ML estimates for possibly hypothetical materials:

[ML-r2SCAN meta-GGA] Hf3Al9V24Co2Cu2Ni [Fmmm]: lowest bare plasma energy over all polarisations = 1.77 eV
[ML-r2SCAN meta-GGA] Cu2 Rh1 Si3 Y3 [P-62m]: lowest bare plasma energy over all polarisations = 2.74 eV
[ML-r2SCAN meta-GGA] B7Ga4Bi [C2/m]: lowest bare plasma energy over all polarisations = 2.46 eV
[ML-r2SCAN meta-GGA] Ta2Ru3Sn [Pmmn]: lowest bare plasma energy over all polarisations = 1.84 eV
[ML-r2SCAN meta-GGA] Ca3 Co10 Hf3 Ni20 [Pm]: lowest bare plasma energy over all polarisations = 2.48 eV
[ML-r²SCAN+rVV10] ScO [P-6m2]: lowest bare plasma energy over all polarisations = 1.22 eV
[ML-r2SCAN meta-GGA] Al2 Fe8 Mg1 [Immm]: lowest bare plasma energy over all polarisations = 4.11 eV
[ML-r2SCAN meta-GGA] Y6SiSe3S2 [C2/m]: lowest bare plasma energy over all polarisations = 3.66 eV
[ML-r2SCAN meta-GGA] Cu3 Ge1 Sr2 [Fddd]: lowest bare plasma energy over all polarisations = 1.66 eV
[ML-r2SCAN meta-GGA] AlB2-type ThNi2: lowest bare plasma energy over all polarisations = 4.42 eV
[ML-r2SCAN meta-GGA] Co2 Ni1 Ti1 [P4mm]: lowest bare plasma energy over all polarisations = 3.29 eV
[ML-r2SCAN meta-GGA] SiLaMg2Ag4 [R-3m]: lowest bare plasma energy over all polarisations = 3.84 eV
[ML-r2SCAN meta-GGA] Zr8C3N4 [C2/m]: lowest bare plasma energy over all polarisations = 3.51 eV
[ML-r2SCAN meta-GGA] SrLa5O3 [P63/mcm]: lowest bare plasma energy over all polarisations = 2.33 eV
[ML-r2SCAN meta-GGA] Ag1 Mg2 Zr2 [I4/mmm]: lowest bare plasma energy over all polarisations = 3.20 eV
[ML-r²SCAN+rVV10] Bi1 In3 Se4 [Immm]: lowest bare plasma energy over all polarisations = 3.67 eV